Machine-learning estimates, not calculations

When the nitrogen vacancy beside indium in place of one gallium atom in wurtzite GaN in P63mc is calculated with ML-estimated HSE06, the reaction energy gain for In_Ga(0) + v_N(+3) → In_Ga–v_N(+3) is 0.08 eV.
We ran surrogate HSE06 on B on Hf's site next to interstitial Li in monoclinic HfO2 and found that its neutral binding energy is 5.94 eV.
We ran surrogate HSE06 on the first-neighbour pair formed by an extra Cr atom between lattice sites and B substituting for Si in 4H-SiC and found that its neutral binding energy is 3.74 eV.
When the Cu_i-Na_i pair in α-Al2O3 in R-3c is calculated with estimated HSE06, the binding energy (Fermi level at the conduction band's bottom) is 0.77 eV.
When the nearest-neighbour pair of one Ga atom in an interstitial position and Te at a site normally held by As in zinc-blende GaAs is calculated with estimated HSE06, the binding energy (positive if they attract) (Te_As(+1) + Ga_i(+1) → Te_As–Ga_i(+2)) is -0.22 eV.
When antimony in place of one gallium atom beside sodium in place of one gallium atom in InGaZnO4 in P2/m (an ordered alloy) is calculated with ML-predicted HSE06, the Fermi-level-dependent binding energy at the conduction band's bottom is 1.53 eV.
We ran ML-HSE06 on Ti substituting for Y as a nearest neighbour of substitutional In on the Y site in bixbyite Y2O3 and found that its binding energy (positive if they attract) (In_Y(0) + Ti_Y(-1) → In_Y–Ti_Y(-1)) is 0.19 eV.
When F on O's site next to Se on O's site in hafnon, HfSiO4 is calculated with ML-estimated HSE06, the binding energy at E_F = the conduction band's bottom is 0.39 eV.
When the nearest-neighbour pair of the Zn-on-Sn substitution and one Mn atom in an interstitial position in rutile SnO2 is calculated with ML-HSE06, the energy gain upon Zn_Sn(-1) + Mn_i(+3) → Zn_Sn–Mn_i(+2) is 3.71 eV.
When a complex of substitutional N on the C sublattice and substitutional Se on the C sublattice in diamond (C) is calculated with ML-estimated HSE06, the charge-neutral pair binding energy is 2.29 eV.
When the Sn_Ga-Mn_i pair in β-Ga2O3 is calculated with ML-HSE06, the complex binding energy for total charge +3 is -0.94 eV.
We ran ML-estimated HSE06 on Ca in place of one B atom paired with a C interstitial in bulk hexagonal BN and found that its charge-neutral pair binding energy is 2.75 eV.
We ran ML-HSE06 on a nearest-neighbor pair of Na replacing a Si atom and Be replacing a Zr atom in ZrSiO4 in I41/amd and found that its binding energy (positive if they attract) (Be_Zr(-2) + Na_Si(-2) → Be_Zr–Na_Si(-4)) is 0.05 eV.
When F on O's site next to interstitial Mn in HfZrO4 in Pc (an ordered alloy) is calculated with ML-HSE06, the binding energy of the complex formed via F_O(+1) + Mn_i(+3) → F_O–Mn_i(+4) is -0.4 eV.
We ran surrogate HSE06 on F on Te's site next to a vacancy of Zn in ZnTe in F-43m and found that its stabilization energy of the pair in F_Te(+1) + v_Zn(-2) → F_Te–v_Zn(-1) is 1.27 eV.
When the nearest-neighbour configuration of one F atom in place of a host O atom and Ni at an interstitial site in orthorhombic Si2N2O is calculated with estimated HSE06, the binding energy, neutral complex from neutral partners is 1.14 eV.
We ran ML-HSE06 on the first-neighbour pair formed by P at a site normally held by S and the Co interstitial in 2H-MoS2 in P63/mmc and found that its association energy for P_S(-1) + Co_i(+1) → P_S–Co_i(0) is 0.64 eV.
When one Sc atom in place of a host Si atom and one Nb atom in place of a host Si atom side by side in β-Si3N4 is calculated with estimated HSE06, the pair binding energy at total charge -1 is 0.21 eV.
When a complex of a single Sb atom replacing Zn and the Se_O substitutional defect at nearest-neighbour separation in wurtzite ZnO is calculated with estimated HSE06, the reaction energy gain for Sb_Zn(+3) + Se_O(0) → Sb_Zn–Se_O(+3) is 0.03 eV.
We ran estimated HSE06 on the V_O-Mn_i pair in rutile TiO2 and found that its energy gain upon v_O(+2) + Mn_i(+1) → v_O–Mn_i(+3) is 0.46 eV.
When a Be atom occupying an In site paired with a W atom occupying an In site in bixbyite In2O3 in Ia-3 is calculated with estimated HSE06, the binding energy when E_F lies at mid-gap is 1.45 eV.
When Sr on the In sublattice immediately neighbouring a single N atom replacing P in zinc-blende InP in F-43m is calculated with surrogate HSE06, the binding energy of the complex formed via N_P(0) + Sr_In(+1) → N_P–Sr_In(+1) is 0.63 eV.
When B occupying one Si site in the first coordination shell of the Ba-on-Si substitution in diamond cubic Si in Fd-3m is calculated with estimated HSE06, the neutral binding energy is 1.66 eV.
We ran ML-HSE06 on a nearest-neighbor pair of an extra, interstitial Si atom and C on the Si site in zinc-blende SiGe (an ordered alloy) and found that its binding energy for all-neutral constituents is 1.26 eV.